Learned estimates of DFT results for known or invented materials (not calculations)

With ML-r²SCAN, we obtain for amorphous (SiO$_{2}$)$_{0.93}$(Y$_{2}$O$_{3}$)$_{0.07}$ (remark: a learned potential made the glass) a per-atom formation energy of -3.01 eV per atom.
Calculations on amorphous Al$_{0.54}$Si$_{0.43}$Y$_{0.03}$O$_{1.247}$N$_{0.312}$ with ML-r²SCAN (remark: a learned potential made the glass) yield a per-atom formation energy of -2.62 eV per atom.